- largely disordered Tc3Zr on amorphous ZrO2: ML-r2SCAN (remark: a learned potential made the glass) W_sep (unrelaxed) 3.77 J/m²
- crystalline NbTiN2 gate on a-Al2O3, interfacial oxygen 7 nm⁻²: ML-r2SCAN (remark: a learned potential made the glass) W_sep (unrelaxed) 3.87 J/m²
- PdSb gate on a-SiO2: ML-r2SCAN (remark: a learned potential made the glass) W_sep (unrelaxed) 0.04 J/m²
- Re3Ru gate on a-Al2O3: ML-r2SCAN (remark: a learned potential made the glass) W_sep (unrelaxed) 1.93 J/m²
- crystalline Mo3VC4 gate on a-HfO2, interfacial oxygen 4.5 nm⁻²: ML-r2SCAN (remark: a learned potential made the glass) W_sep (unrelaxed) 2.93 J/m²
- crystalline BeTaN2 gate on a-HfO2, interfacial oxygen 4.5 nm⁻²: ML-r2SCAN (remark: a learned potential made the glass) W_sep (unrelaxed) 5.13 J/m²
- crystalline MoAlC2 gate on a-HfSiO4, interfacial oxygen 7 nm⁻²: ML-r2SCAN (remark: a learned potential made the glass) W_sep (unrelaxed) 1.72 J/m²
- largely disordered Ca3Ba gate on a-HfO2, interfacial oxygen 4.5 nm⁻²: ML-r2SCAN (remark: a learned potential made the glass) W_sep (unrelaxed) 3.06 J/m²
- crystalline Rh3Pt gate on a-Al2O3: ML-r2SCAN (remark: a learned potential made the glass) W_sep (unrelaxed) 1.16 J/m²
- Be3Ti gate on a-Al2O3: ML-r2SCAN (remark: a learned potential made the glass) W_sep (unrelaxed) 2.98 J/m²
- crystalline MnCdN2 gate on a-ZrO2: ML-r2SCAN (remark: a learned potential made the glass) W_sep (unrelaxed) 1.73 J/m²
- BePd gate on a-HfO2, interfacial oxygen 4.5 nm⁻²: ML-r2SCAN (remark: a learned potential made the glass) W_sep (unrelaxed) 4.09 J/m²